None of the values below was calculated or measured; each is a machine-learned estimate of what the named method would yield. Some random noise has been added.

For the Cr(110)/Ta2C(0001) (anti-CdI2 structure) boundary decorated with Ti impurities at 1.1e15 cm⁻² (remark: not checked against measurements), ML-estimated r2SCAN gives the impurity-modified work of separation as 4.4 J/m².
The ML-estimated r2SCAN functional places the relaxed work of separation (cost per unit area of detaching the film, with the impurity on the more favourable face) for the Mo(110)/ζ-Fe2N-type Mo2C(101) stack with 1.3e15 Cl atoms per square centimetre between the layers (remark: not checked against measurements) at 1.9 J/m2.
The table lists the ML-estimated r2SCAN+rVV10 relaxed separation energy per unit area for tetragonal zirconia-type HfO2(101) covered first with 4.5e14 H atoms per square centimetre and then with TiN(001) (remark: this method failed a lab check: a work of adhesion's change between two substrates) as 1.24 J/m2.
The ML-estimated r2SCAN+rVV10 work of separation (relaxed, with the impurity staying on whichever surface gives the lower energy) for the Na(110)/B-ended rhombohedral MoB2-type MoB2(0001) stack with 2.8e14 Zr atoms per square centimetre between the layers (remark: this method has passed no lab check, and failed one on pairs that react) is 1.8 J/m2.
Estimated relaxed film-substrate work of separation for Rh(111) deposited over Ti at an areal density of 11.6 nm^-2 on MnP-type PtSi(011) (remark: this method has passed no lab check, and failed one on pairs that react) (ML-estimated r2SCAN+rVV10): 4.3 J/m2.
With the ML-estimated r2SCAN+rVV10 functional, the relaxed film-substrate work of separation for Os(0001) bonded to ZrO2(101) (tetragonal zirconia structure) with an amount of H equivalent to 0.14 ML in between (remark: this method failed a lab check: a work of adhesion's change between two substrates) works out to 1.4 J/m².
If ML-estimated r2SCAN is used for Pb(001) bonded to Si-ended A15-type Mo3Si(110) with P at a coverage of 0.81 ML in between (remark: not checked against measurements), the resulting interfacial work of separation (both surfaces relaxed, impurity retained by the one that binds it more strongly) is 0.51 J/m².
In the case of TiN(001) on TiSi-ended Ti5Si3(0001) (Mn5Si3 structure) with an amount of O equivalent to 1/3 ML between them (remark: not checked against measurements), the relaxed adhesion energy (work per area to split the interface, minimized over which surface keeps the impurity) from ML-estimated r2SCAN is 0.74 J/m2.
Evaluating the relaxed film-substrate work of separation for a layer of Pt(001) on a substrate of TiSi2(001) (C54 structure) with 0.87 ML of Cl sandwiched between them (remark: not checked against measurements) with ML-estimated r2SCAN gives 0.2 J/m².
Result for the Mg(0001)/W-ended tungsten carbide-type WC(0001) interface after the addition of 0.29 ML of F (remark: this method has passed no lab check, and failed one on pairs that react), ML-estimated r2SCAN+rVV10 level, work of separation: 2.3 J/m2.
In the ML-estimated r2SCAN+rVV10 description of Sc2O3(110) (bixbyite structure) covered first with 7.3e14 O atoms per square centimetre and then with Mo(110) (remark: this method failed a lab check: a work of adhesion's change between two substrates), the work of adhesion (energy per area to part the interface into relaxed surfaces, leaving the impurity where the energy is lower) is 1.3 J/m².
